A fitted model's guesses.

## TiMgN$_2$ in P4$_1$2$_1$2, Co$_{Ti}$
ML-HSE results
remark: further charges may be stable
transition level below conduction band (+1/0): 1.77 eV

## Fe$_5$Cr$_6$Zn$_6$Sr$_2$ in Pm
ML-r²SCAN results
plasmonic quality −ε1/ε2 at 633 nm: 0.07

## ZnVAs$_2$ in P$\bar{3}$m1
ML-r²SCAN results
states at the Fermi level: 0.364 per eV per atom

## MgGa3AsS5 in Amm2, at 300 K
ML-r2SCAN+rVV10 results
median free path (heat carriers): 56 nm

## Pt$_2$Ni$_8$Al$_9$Li in I$\bar{4}$m2
ML-r²SCAN results
unscreened plasma energy of free electrons: 5.40 eV

## MgCa$_2$Ge$_2$O$_7$ in P2$_1$/c
ML-r²SCAN results
elastic constant (C66): 37.9 GPa

## SnSc$_4$C$_2$S in P$\bar{6}$m2
ML-r²SCAN results
lowest plasmon: 13.7 eV

## GeSO$_4$ in I4$_1$md
ML-r2SCAN+U shifted to the HSE06 gap results
estimated onset above band gap: 0.490 eV